Within ML-r2SCAN, the (11-1) surface of Ac7YO12 in C2/c is found to have an E_vac − E_VBM of 4.52 eV.